Sc2Mn3Ni (R-3m, rhombohedral) / ML-DFT-r2SCAN / unscreened plasma frequency 2.7 eV
Co3N2 (R-3c, rhombohedral) / ML-DFT-r2SCAN / unscreened plasma frequency 2.1 eV
BaMg9Ag3 (C2/m, monoclinic) / ML-DFT-r2SCAN / unscreened plasma frequency 4.3 eV
YIn27Ag6Pt14 (P4/mmm, tetragonal) / ML-DFT-r2SCAN / unscreened plasma frequency 4.9 eV
S2B (Fm-3m, cubic) / ML-DFT-r2SCAN / unscreened plasma frequency 5.4 eV
La2Er3Cd6GaAu3 (P4/mmm) / ML-DFT-r2SCAN / unscreened plasma frequency 3.7 eV
SeY2Ru5 (Fmm2) / ML-DFT-r2SCAN / unscreened plasma frequency 2.9 eV
Hf2Zr4P2C (P2, monoclinic) / ML-DFT-r2SCAN / unscreened plasma frequency 2.4 eV
Y6CN2F3 (C2/m) / ML-DFT-r2SCAN / unscreened plasma frequency 3.7 eV
Mg3Ti6Ga2Co21 (Pmm2, orthorhombic) / ML-DFT-r2SCAN / unscreened plasma frequency 2.4 eV
Hf4Cr2CSeN2 (Imma) / ML-r²SCAN, from the Fermi surface / ⟨ħω_p⟩ 2.7 eV
BaRuIn4 (Pmma, orthorhombic) / ML-DFT-r2SCAN / unscreened plasma frequency 3.3 eV
ScPt3B (P4mm) / ML-DFT-r2SCAN / unscreened plasma frequency 4.3 eV
Ti3Nb4V17In3C9 (C2, monoclinic) / ML-DFT-r2SCAN / unscreened plasma frequency 1.8 eV
Ca2LaSe (P4/nmm) / ML-r²SCAN+rVV10 / unscreened plasma frequency 2.3 eV
Ga2Si4Pd2Pt (I4, tetragonal) / ML-DFT-r2SCAN / unscreened plasma frequency 4.4 eV
SrPd2InGe (I4mm, tetragonal) / ML-DFT-r2SCAN / unscreened plasma frequency 5.2 eV
Mg6Zn7Pd12Au3 (P4/mmm, tetragonal) / ML-DFT-r2SCAN / unscreened plasma frequency 5.9 eV
Hf2Nb2CrSi4As6 (Ibam) / ML-DFT-r2SCAN / unscreened plasma frequency 2.3 eV
Sn2RhCuIn (Imm2, orthorhombic) / ML-DFT-r2SCAN / unscreened plasma frequency 5.2 eV
La14Zn7FeAg14Ir3 (Immm, orthorhombic) / ML-DFT-r2SCAN / unscreened plasma frequency 2.2 eV
AgPdAu4 (C2/m) / ML-DFT-r2SCAN / unscreened plasma frequency 7.1 eV
CaAgZnGe2 (I-4m2, tetragonal) / ML-DFT-r2SCAN / unscreened plasma frequency 4.7 eV
CaY2Te8S2 (P-4m2, tetragonal) / ML-r²SCAN, from the Fermi surface / ⟨ħω_p⟩ 6.9 eV